Machine-learning estimates, not calculations

Formula	Functional	Remark	Ideal work of separation [J/m2]
hexagonal HfB2 (11-20)/rhombohedral RbLuSe2 (11-20) stack	ML-predicted r2SCAN+rVV10	this method failed a lab check: work of separation	1.2
cubic YPd3 (110)/α-V3S (110) stack	ML-predicted r2SCAN+rVV10	-	3.1
hcp Os (0001)/rhombohedral NaRhO2 (0001) stack	ML-predicted r2SCAN+rVV10	this method failed a lab check: work of separation	1.1
film of Zr (0001) on Ti-terminated Ti5Si3 (0001)	ML-predicted r2SCAN+rVV10	this method has passed no lab check, and failed one on pairs that react	3.3
FeB-type ZrGe (010)/fcc Rh (111) stack	ML-predicted r2SCAN+rVV10	-	4.2
anti-Ruddlesden–Popper Ca4Bi2O (001)/cubic Cs2PtCl6 (100) stack	ML-predicted r2SCAN+rVV10	-	0.2
cubic ZrO2 (110)/cubic CsH (110) stack	ML-predicted r2SCAN+rVV10	-	1.3
Ba(110) on N-ended TaN(0001) (tungsten carbide structure)	ML-predicted r2SCAN+rVV10	this method has passed no lab check, and failed one on pairs that react	3.6
hexagonal NiAs (10-11)/L12 Ni3Si (110) stack	ML-predicted r2SCAN+rVV10	-	3.7
R-3m PtTe(0001) on Pnma SnSe(100)	ML-predicted r2SCAN+rVV10	this method failed a lab check: work of separation	0.4
Zr(0001) on TiN(001) (rock salt structure)	ML-predicted r2SCAN+rVV10	this method has passed no lab check, and failed one on pairs that react	3.3
hexagonal Ti2InN (0001)/tetragonal NbPd3 (112) stack	ML-predicted r2SCAN+rVV10	-	4.7
trigonal Ge2As2Te5 (0001)/cubic CdS (110) stack	ML-predicted r2SCAN+rVV10	-	0.3
hexagonal MoSe2 (0001)/cubic Ar (111) stack	ML-predicted r2SCAN+rVV10	-	0.1
film of Pd (111) on PtSi (011)	ML-predicted r2SCAN+rVV10	this method has passed no lab check, and failed one on pairs that react	3.7
hexagonal Sc5Si3 (0001)/orthorhombic Ag2BaSnS4 (010) stack	ML-predicted r2SCAN+rVV10	this method failed a lab check: work of separation	2.3